Estimates, from a fitted model

For each compound: ML-estimated melting temperature [K]; ML-estimated thermal conductivity [W/(cm K)]; ML-estimated Debye temperature [K]; ML-estimated volume per atom [Å³]
Rb3TbCl6 is 1073 0.0086 163 35
Pt3Rh2 is 1994 0.85 332 14.5
MgCu is 1020 1.95 341 15.5
Cs2TeH6 is 536 0.0140 130 23
RbCu2Cl3 is 534 0.00372 163 25
K2LaV5O15 is 1175 0.0193 315 15.9
LiS is 924 0.0245 401 17.0
Li3In is 748 0.427 262 18.6
HfSn3 is 1242 0.260 221 23
Lu2Pb2O7 [C2/m] is 1794 0.0158 346 13.2
MgInAu4 is 1008 0.440 176 17.9
Pr0.84Eu0.16 is 1061 0.067 139 38
Bi2Co is 893 0.0182 199 23
As4Ga3B is 1344 0.120 378 20
CsTl3Sb2I10 is 689 0.00251 105 43
K2B8O13 is 960 0.0402 456 11.5
CaCd2Cl6 is 874 0.0135 196 26
K3HSe is 899 0.0162 236 28
Li2XeF4 is 626 0.0131 254 14.3
K3TbI6 is 898 0.0060 116 44
SeF4 [P2_12_12_1] is 254 0.0128 186 15.6
LaIr2Sn is 1917 0.146 219 21
CeCr2 is 1310 0.090 232 18.1
Sb4Te3Pb is 817 0.0072 167 32
Gd2Bi5 is 1134 0.116 137 30
Tb2Te2O7 is 1595 0.0182 319 14.8
Cs2Mo3Cl6O7 is 642 0.0114 164 23
ScNi4 is 1635 0.347 415 12.7
MgS2 [P6_3/mmc] is 1285 0.0472 449 18.7
Cs3CdCl5 is 852 0.0060 136 35
NiO2 is 1279 0.61 472 9.8
BaCuSb is 1342 0.0258 250 29